Within ML-r²SCAN, Ba7CaGe8F8 (P1) is found to have a bandgap (r2SCAN, SOC not included) of 0.72 eV.

Within ML-r²SCAN, Sc<sub>2</sub>Mo<sub>3</sub>O<sub>12</sub> (scandium molybdenum oxide) (Pbcn) is found to have a bandgap (r2SCAN, SOC not included) of 4.12 eV.

Ge<sub>3</sub>H<sub>5</sub>N<sub>7</sub>O<sub>2</sub> (Cc) was studied in ML-r²SCAN, where its bandgap (r2SCAN, SOC not included) equals 3.95 eV.

Fr<sub>2</sub>PtSe<sub>2</sub> (francium platinum selenide) (Immm) was studied in ML-r²SCAN, where its bandgap (r2SCAN, SOC not included) equals 1.23 eV.

K<sub>4</sub>Be<sub>3</sub>H<sub>10</sub> (potassium beryllium hydride) (I4/mmm) was studied in ML-r²SCAN, where its bandgap (r2SCAN, SOC not included) equals 4.58 eV.

Within ML-r²SCAN, CaBeO<sub>2</sub> (calcium beryllium oxide) (Pna2<sub>1</sub>) is found to have a bandgap (r2SCAN, SOC not included) of 5.17 eV.

Na<sub>3</sub>PaO<sub>4</sub> (sodium protactinium oxide) (P2/c) was studied in ML-r²SCAN, where its bandgap (r2SCAN, SOC not included) equals 3.75 eV.

B<sub>4</sub>H<sub>15</sub>C<sub>2</sub>NCl<sub>2</sub> (P-1) was studied in ML-r²SCAN, where its bandgap (r2SCAN, SOC not included) equals 6.22 eV.

CsNa<sub>2</sub>SbSeS<sub>2</sub> (Pmmn) was studied in ML-r²SCAN, where its bandgap (r2SCAN, SOC not included) equals 2.37 eV.

Within ML-r²SCAN, C10H10O3 (P-1) is found to have a bandgap (r2SCAN, SOC not included) of 2.96 eV.

C<sub>2</sub>H<sub>5</sub>IN<sub>6</sub>PbS (P2<sub>1</sub>/c) was studied in ML-r²SCAN, where its bandgap (r2SCAN, SOC not included) equals 3.26 eV.

ZnSnSi2O6 (C2/c) was studied in ML-r²SCAN, where its bandgap (r2SCAN, SOC not included) equals 3.45 eV.

Within ML-r²SCAN, LiHgAsO4 (Cc) is found to have a bandgap (r2SCAN, SOC not included) of 2.01 eV.

SrB2S4 (Cc) was studied in ML-r²SCAN, where its bandgap (r2SCAN, SOC not included) equals 3.13 eV.

Na<sub>3</sub>Gd<sub>2</sub>ScO<sub>6</sub> (sodium gadolinium scandium oxide) (C2/m) was studied in ML-r²SCAN, where its bandgap (r2SCAN, SOC not included) equals 4.49 eV.

Within ML-r²SCAN, Rb<sub>6</sub>Sr<sub>4</sub>Ir<sub>3</sub>N<sub>2</sub>F<sub>20</sub> (C2/m) is found to have a bandgap (r2SCAN, SOC not included) of 0.42 eV.